Output of a DFT surrogate for known or invented materials.

## Cu2Y [Fd-3m]
ML-revTPSS results
theoretical density: 7.2 g/cm³

## ThTiO4 [P21212]
ML-r2SCAN shifted to the HSE06 gap results
n(589 nm): 2.2

## NpCeLi2N4 [I-4m2]
ML-r²SCAN results
me* along c: 15 mₑ

## MnZn2O3 [Cc]
ML-r2SCAN+U results
Young modulus: 95 GPa

## W7Sc [P-4m2]
ML-r²SCAN results
magnetization M: 0.00 Bohr magnetons per atom

## GaAs [F-43m], Cd at the Ga position
ML-r2SCAN, against HSE06's band edges results
trap depth of the deepest defect level, relative to the nearest band edge: 0.13 eV

## BaZn(SnN2)2 [Pbca]
ML-r²SCAN results
elastic stiffness constant C11: 197 GPa

## Al5Ta4Hf [P4/mmm]
ML-r²SCAN results
E_coh (SOC): 5.7 eV/atom

## R-3c Zr3O(10-11) on P-3m1 BaMg2Bi2(0001)
ML-r2SCAN+rVV10 with HSE06 band edges results
remark: this method failed a lab check
p-type SBH: 0.4 eV

## VTi2Ba3O9 [P-3c1]
ML-r²SCAN results
average volume per atom: 13 Å^3/atom

## Ga3RhCa [I4mm]
ML-r²SCAN results
√⟨v_F²⟩: 7.1 ×10⁵ m/s

## Cd6Ca9Se5S15 [Pm-3n]
ML-r2SCAN+rVV10 results
elastic stiffness constant C44: 20 GPa

## Ga10Tc5Sn3Ge2 [P21/c]
ML-r2SCAN+rVV10 and r2SCAN results
strongest IR peak position: 228 cm-1

## In2Te [Cmcm]
ML-r2SCAN+rVV10 results
Pugh ratio (K/G): 2.1

## Ni2Co10Ga3Mn9 [P2/m]
ML-r²SCAN results
interband ε2 at 1.25 eV: 23

## Zr3ZnC2 [P63/mmc]
ML-r²SCAN results
D(EF): 0.38 per eV per atom